## InGaN2(100) [wurtzite (11-20)] with a Ni3Sn4(100) overlayer
ML-r2SCAN+rVV10 with HSE06 band edges results
remark: this method failed a lab check
Schottky barrier Φn: 0.16 eV

## P63/mmc Ru(0001) on P4/nmm LaOCl(001)
ML-r2SCAN+rVV10 with HSE06 band edges results
remark: this method failed a lab check
Schottky barrier Φn: 1.81 eV

## BeTe(110) with a PtSn(10-11) overlayer
ML-r2SCAN+rVV10 with HSE06 band edges results
remark: this method failed a lab check
Schottky barrier Φn: 1.66 eV

## In4Sn3O12(001) with an Ag(111) overlayer, lattice match 2
ML-r2SCAN+rVV10 with HSE06 band edges results
remark: this method failed a lab check
Schottky barrier Φn: -0.12 eV

## AuBr(001) with an Al(111) overlayer
ML-r2SCAN+rVV10 with HSE06 band edges results
remark: this method failed a lab check
Schottky barrier Φn: 1.24 eV

## SiC2N4(100) with a Pd2B(101) overlayer
ML-r2SCAN+rVV10 with HSE06 band edges results
remark: this method failed a lab check
Schottky barrier Φn: 3.56 eV

## I4/mmm Pt2Si(112) on P63mc ZnS(0001)B [4H polytype], fit 2
ML-r2SCAN+rVV10 with HSE06 band edges results
remark: this method failed a lab check
Schottky barrier Φn: 1.82 eV

## CuSbS2(001) with a Ni2Ge(001) overlayer
ML-r2SCAN+rVV10 with HSE06 band edges results
remark: this method failed a lab check
Schottky barrier Φn: 0.68 eV

## NaHF2(01-12) with a TiW(100) [bcc (100)] overlayer
ML-r2SCAN+rVV10 with HSE06 band edges results
remark: this method failed a lab check
Schottky barrier Φn: 1.63 eV

## AlN(10-10) with a LaH2(110) overlayer
ML-r2SCAN+rVV10 with HSE06 band edges results
remark: this method failed a lab check
Schottky barrier Φn: 2.15 eV

## rhombohedral BaTiO3(11-20) with a PaN(100) overlayer
ML-r2SCAN+rVV10 with HSE06 band edges results
remark: this method failed a lab check
Schottky barrier Φn: 0.28 eV

## P63/mmc Dy(0001) on Fm-3m MgO(100)
ML-r2SCAN+rVV10 with HSE06 band edges results
remark: this method failed a lab check; 4f levels left out
Schottky barrier Φn: 1.80 eV

## hexagonal BN(0001) with a Cd(10-11) overlayer
ML-r2SCAN+rVV10 with HSE06 band edges results
remark: this method failed a lab check
Schottky barrier Φn: 2.40 eV

## Pm-3m Ti3AlN(110) on F-43m TiCoSb(110)
ML-r2SCAN+rVV10 with HSE06 band edges results
remark: this method failed a lab check
Schottky barrier Φn: 0.65 eV

## Im-3m Mo(100) on Pnma MoO3(100)
ML-r2SCAN+rVV10 with HSE06 band edges results
remark: this method failed a lab check
Schottky barrier Φn: 0.20 eV

## Sc2O3(110) with a HfSi2(010) overlayer
ML-r2SCAN+rVV10 with HSE06 band edges results
remark: this method failed a lab check
Schottky barrier Φn: 1.27 eV

## Ba3MgNb2O9(11-20) with a Bi(0001) overlayer
ML-r2SCAN+rVV10 with HSE06 band edges results
remark: this method failed a lab check
Schottky barrier Φn: 0.90 eV

## cubic C(100) with a β-MoTe2(001) overlayer, lattice match 2
ML-r2SCAN+rVV10 with HSE06 band edges results
remark: this method failed a lab check
Schottky barrier Φn: 3.89 eV

## P6/mmm NbB2(10-11) on P3221 SiO2(10-10)
ML-r2SCAN+rVV10 with HSE06 band edges results
remark: this method failed a lab check
Schottky barrier Φn: 3.47 eV

## SiC(100) (F-43m) with an Ac(100) overlayer
ML-r2SCAN+rVV10 with HSE06 band edges results
remark: this method failed a lab check
Schottky barrier Φn: 0.56 eV

## Rb2CaH4(001) with a tetragonal MoO2(100) overlayer
ML-r2SCAN+rVV10 with HSE06 band edges results
remark: this method failed a lab check
Schottky barrier Φn: 4.01 eV

## BiO2(100) with a Ni3S2(10-11) overlayer
ML-r2SCAN+rVV10 with HSE06 band edges results
remark: this method failed a lab check
Schottky barrier Φn: 0.43 eV

## NaYS2(10-14) with a HoRh(110) overlayer
ML-r2SCAN+rVV10 with HSE06 band edges results
remark: this method failed a lab check; 4f levels left out
Schottky barrier Φn: 0.40 eV

## SrCl2(110) with a PdSi(011) overlayer
ML-r2SCAN+rVV10 with HSE06 band edges results
remark: this method failed a lab check
Schottky barrier Φn: 2.69 eV